ML estimates for known or invented materials (not simulated directly).

With ML-DFT-r2SCAN, we obtain for glassy Te-La-Al-O (cation ratio Te:La:Al = 46:28:26) (remark: a learned potential made the glass) a formation energy of -2.41 eV/atom.
Calculations on amorphous Al70Mg23Si7 oxide with ML-DFT-r2SCAN (remark: a learned potential made the glass) yield a formation energy of -3.05 eV/atom.
Calculations on glassy gallium-silicon-selenium (8 at.% Ga, 42 at.% Si and 50 at.% Se) with ML-r2SCAN+D3 (remark: a learned potential made the glass) yield a formation energy of -0.30 eV/atom.
With ML-DFT-r2SCAN, we obtain for glassy Ga28.8Sr17.7O38.5N15 (remark: a learned potential made the glass) a formation energy of -2.06 eV/atom.